These calculated values have been blurred a little, so none is exact

formula; space group; system; functional; remark; result
A-lanthana; -; Zr(La)–V(O) center; approximate DFT-HSE06; -; (+2/+1) level relative to the valence band maximum 4.05 eV
wurtzite aluminum nitride; P6_3mc, #186; Ga(Al)–Zr(Al) center; approximate DFT-HSE06; -; (0/-1) level relative to the valence band maximum 5.25 eV
beta-silicon nitride; -; Ge(Si)–V(Si) center; approximate DFT-HSE06; "Ge_Si–v_Si(-4) may not be converged; Ge_Si–v_Si can rearrange into a lower defect"; (-2/-4) level relative to the valence band maximum 3.5 eV
zinc-blende GaAs; F-43m; Ga on As's site next to Ga on As's site; approximate DFT-HSE06; -; (+2/+1) level relative to the valence band maximum 0.4 eV
zircon-type hafnium orthosilicate; -; Y(Hf)–V(O) center; approximate DFT-HSE06; -; (-2/-3) level relative to the valence band maximum 7.34 eV
anatase TiO2; I41/amd; N on O's site; approximate DFT-HSE06; "the host may rearrange around N_O(+7); N_O(+7) may not be converged"; (+7/+5) level relative to the valence band maximum 1.39 eV
ZrSiO4; I41/amd; vacancy of O next to a vacancy of O; approximate DFT-HSE06; -; (0/-2) level relative to the valence band maximum 6.45 eV
alpha-quartz silicon dioxide; P3_221, #154; B(Si)–H(i) center; approximate DFT-HSE06; -; (+1/0) level relative to the valence band maximum -0.51 eV